Values estimated by a neural network.

ML-r²SCAN run on ZnO(10-10) covered by Hf3Si2 finished: interfacial energy γ = -2.00 J m⁻²